Surrogate-model predictions

R-3 ZnSnF6(01-12) on I-42d CuGaS2(103) / ML-r²SCAN+rVV10 / work of separation 0.42 J/m²
monoclinic Ni₃Sn₄ (201̄)/tetragonal BaTe₂ (112) interface / ML-r²SCAN+rVV10 (remark: this method failed a lab check: work of separation) / work of separation 1.01 J/m²
tetragonal Ti₅Te₄ (110)/hexagonal MgTe (101̄0) interface / ML-r²SCAN+rVV10 (remark: this method failed a lab check: work of separation) / work of separation 0.3 J/m²
C2/m Nb6C5(110) on Fm-3m Al(100) / ML-r²SCAN+rVV10 / work of separation 3.01 J/m²
hexagonal Zn (101̄0)/tetragonal YSi₂ (103) interface / ML-r²SCAN+rVV10 / work of separation 1.29 J/m²
tetragonal AgLaOS (001)/orthorhombic BiInO₃ (110) interface / ML-r²SCAN+rVV10 / work of separation 0.82 J/m²
Zn (0001)/N-ended Ta₂N (1̄21̄1) interface / ML-r²SCAN+rVV10 (remark: this method has passed no lab check, and failed one on pairs that react) / work of separation 2.08 J/m²
Mo (110)/KBr (001) interface / ML-r²SCAN+rVV10 (remark: this method failed a lab check: a work of adhesion's change between two substrates) / work of separation 0.52 J/m²
rhombohedral Bi (011̄2)/monoclinic ZnSiO₃ (110) interface / ML-r²SCAN+rVV10 (remark: this method failed a lab check: work of separation) / work of separation 0.44 J/m²
hexagonal NbB₂ (101̄1)/hexagonal Tc (101̄0) interface / ML-r²SCAN+rVV10 / work of separation 4.77 J/m²
R-3m MoB2(01-12) on P63/mmc Mg(0001) / ML-r²SCAN+rVV10 / work of separation 2.64 J/m²
hexagonal Na₃As (0001)/loellingite FeAs₂ (010) interface / ML-r²SCAN+rVV10 / work of separation 0.6 J/m²
Pm-3m TiRe(110) on Cmcm Ta3N5(001) / ML-r²SCAN+rVV10 (remark: this method failed a lab check: work of separation) / work of separation 3.52 J/m²
bcc Ta (111)/cubic SrHg (100) interface / ML-r²SCAN+rVV10 / work of separation 2.51 J/m²
rhombohedral AgInO₂ (112̄0)/orthorhombic AlInN₂ (010) [wurtzite (10-10)] interface / ML-r²SCAN+rVV10 / work of separation 2.39 J/m²
fcc Al (100)/L12 Ni₃Si (100) interface / ML-r²SCAN+rVV10 / work of separation 5.03 J/m²
monoclinic TiO (001)/tetragonal TiAl (001) interface / ML-r²SCAN+rVV10 / work of separation 2.97 J/m²
orthorhombic RuSb₂ (110)/triclinic CaGe₂O₅ (100) interface / ML-r²SCAN+rVV10 / work of separation 0.54 J/m²
hexagonal LaZn₅ (0001)/rhombohedral LaAlO₃ (101̄1) interface / ML-r²SCAN+rVV10 (remark: this method failed a lab check: work of separation) / work of separation 1.29 J/m²
Fd-3m Ti2C(111) on R-3m B6As(01-12) / ML-r²SCAN+rVV10 (remark: this method failed a lab check: work of separation) / work of separation 5.02 J/m²
P4/mmm MnIr(110) on Cmcm YGe3(010) / ML-r²SCAN+rVV10 / work of separation 3.65 J/m²
Sn (100)/Y-ended YB₂ (0001) interface / ML-r²SCAN+rVV10 (remark: this method has passed no lab check, and failed one on pairs that react) / work of separation 2.32 J/m²
cubic Rb₂O (110)/tetragonal CuGaSe₂ (110) interface / ML-r²SCAN+rVV10 / work of separation 1.11 J/m²
Fm-3m Pd(110) on Im-3m K(110) / ML-r²SCAN+rVV10 / work of separation 1.5 J/m²
tetragonal YSi₂ (103)/monoclinic Pd₅B₂ (100) interface / ML-r²SCAN+rVV10 / work of separation 2.99 J/m²
rutile RuO₂ (100)/cubic RuAl (100) interface / ML-r²SCAN+rVV10 / work of separation 3.73 J/m²
P42/ncm AuI(001) on Fm-3m Li2S(110) / ML-r²SCAN+rVV10 / work of separation 0.21 J/m²
monoclinic Ta₂Te₃ (201̄)/trigonal Zr₅Te₆ (112̄0) interface / ML-r²SCAN+rVV10 / work of separation 0.62 J/m²
P6/mmm LaZn5(11-21) on Pnma TiSi(210) / ML-r²SCAN+rVV10 / work of separation 2.36 J/m²
ZrSi2-type HfGe₂ (021)/cubic YPt₃ (110) interface / ML-r²SCAN+rVV10 / work of separation 3.86 J/m²
fcc Co (110)/tetragonal V₈N (110) interface / ML-r²SCAN+rVV10 / work of separation 5.06 J/m²
tetragonal Fe₂B (001)/TiSi2-type RuAl₂ (101) interface / ML-r²SCAN+rVV10 (remark: this method failed a lab check: work of separation) / work of separation 4.22 J/m²